{"formula": "Au4 Bi10 Fe1 Rh3 Sr3", "sg": "Cm, #8", "xc": "ML-r2SCAN+rVV10", "estimated band gap [eV]": 0.00}
{"formula": "Li1 Nb1 Rb2 S4", "sg": "P-1, #2", "xc": "ML-r²SCAN", "estimated band gap [eV]": 2.61}
{"formula": "Na7V7ZnPdO24", "sg": "P212121", "xc": "ML-r²SCAN", "estimated band gap [eV]": 2.10}
{"formula": "C15H11N3O4S", "sg": "P21", "xc": "ML-r2SCAN+rVV10", "estimated band gap [eV]": 2.28}
{"formula": "Ga6 Mg8 Ni3 Th7", "sg": "P-3m1, #164", "xc": "ML-r²SCAN", "estimated band gap [eV]": 0.00}
{"formula": "La3RhGa3Sn2", "sg": "P-62m", "xc": "ML-r²SCAN", "estimated band gap [eV]": 0.00}
{"formula": "CuNiGeTe4", "sg": "Imma", "xc": "ML-r²SCAN", "estimated band gap [eV]": 0.00}
{"formula": "Fe1 Ge1 La3 Zn3", "sg": "P-3m1, #164", "xc": "ML-r²SCAN", "estimated band gap [eV]": 0.00}
{"formula": "As4 Mg1 P2 Zr9", "sg": "R3m, #160", "xc": "ML-r²SCAN", "estimated band gap [eV]": 0.00}
{"formula": "Co2 Hf1 Te1 Ti2", "sg": "I4mm, #107", "xc": "ML-r2SCAN+rVV10", "estimated band gap [eV]": 0.00}
{"formula": "Ho4InSe3", "sg": "Pmm2", "xc": "ML-r2SCAN+rVV10", "remark": "4f levels left out", "estimated band gap [eV]": 0.00}
{"formula": "Ca1 F1 Mg1 P1", "sg": "P2, #3", "xc": "ML-r²SCAN", "estimated band gap [eV]": 2.15}